# Neural-network predictions for possibly hypothetical materials (not simulated directly)

[ML-DFT (r2SCAN)] amorphous As72Zn28 oxide (remark: a learned potential made the glass): static dielectric constant ε_0 = 9
[ML-DFT (r2SCAN)] amorphous In47Zn42Ge11 oxide (remark: a learned potential made the glass): static dielectric constant ε_0 = 14
[ML-DFT (r2SCAN)] a-Si0.64W0.36O2.36 (remark: a learned potential made the glass): static dielectric constant ε_0 = 5.7
[ML-DFT (r2SCAN)] a-Ge0.52As0.09Te0.39 (remark: a learned potential made the glass): static dielectric constant ε_0 = 29
[ML-DFT (r2SCAN)] a-In0.73Ge0.16Ga0.11O1.58 (remark: a learned potential made the glass): static dielectric constant ε_0 = 15
[ML-DFT (r2SCAN)] amorphous Mn59H25Hf16 at 2.814 g/cm³ (remark: a learned potential made the glass): static dielectric constant ε_0 = 16
[ML-DFT (r2SCAN)] amorphous Ge21Te17Se62 (remark: a learned potential made the glass): static dielectric constant ε_0 = 10
[ML-DFT (r2SCAN)] a-Y0.57Te0.43O1.715 (remark: a learned potential made the glass): static dielectric constant ε_0 = 17
[ML-DFT (r2SCAN)] amorphous Ti69Zr26Ba5 oxide (remark: a learned potential made the glass): static dielectric constant ε_0 = 28
[ML-DFT (r2SCAN)] a-YBiOxNy (Y:Bi = 63:37, O:N = 67:33) (remark: a learned potential made the glass): static dielectric constant ε_0 = 23
[ML-DFT (r2SCAN)] a-Hf0.6B0.25N0.09H0.06 (2.191 g/cm3) (remark: a learned potential made the glass): static dielectric constant ε_0 = 17
[ML-DFT (r2SCAN)] amorphous Si77B23 oxynitride with 68% N (remark: a learned potential made the glass): static dielectric constant ε_0 = 6.5
[ML-DFT (r2SCAN)] a-Hf0.75Si0.2Zr0.05O2 (remark: a learned potential made the glass): static dielectric constant ε_0 = 15
[ML-DFT (r2SCAN)] amorphous Te32Si26Se42 (remark: a learned potential made the glass): static dielectric constant ε_0 = 8
[ML-DFT (r2SCAN)] a-Nb0.42Ta0.36Ti0.14La0.08O2.35 (remark: a learned potential made the glass): static dielectric constant ε_0 = 22
[ML-DFT (r2SCAN)] amorphous Si37C40H23 at 2.428 g/cm³ (remark: a learned potential made the glass): static dielectric constant ε_0 = 9
[ML-DFT (r2SCAN)] a-Si0.42Zr0.36Nb0.22O2.11 (remark: a learned potential made the glass): static dielectric constant ε_0 = 11
[ML-DFT (r2SCAN)] a-Hf0.46Zr0.36La0.18O1.91 (remark: a learned potential made the glass): static dielectric constant ε_0 = 22
[ML-DFT (r2SCAN)] amorphous Hf76Co13Zr11 oxynitride with 38% N (remark: a learned potential made the glass): static dielectric constant ε_0 = 24
[ML-DFT (r2SCAN)] amorphous Ta56B33Hf11 oxide (remark: a learned potential made the glass): static dielectric constant ε_0 = 13
[ML-DFT (r2SCAN)] a-Si0.5La0.42Al0.08O1.75 (remark: a learned potential made the glass): static dielectric constant ε_0 = 13
[ML-DFT (r2SCAN)] a-Hf0.63Ti0.28Si0.09O2 (remark: a learned potential made the glass): static dielectric constant ε_0 = 19
[ML-DFT (r2SCAN)] a-Sn0.73Zr0.13B0.08Si0.06O1.96 (remark: a learned potential made the glass): static dielectric constant ε_0 = 14
[ML-DFT (r2SCAN)] a-Ta0.53Si0.33Hf0.14O2.265 (remark: a learned potential made the glass): static dielectric constant ε_0 = 11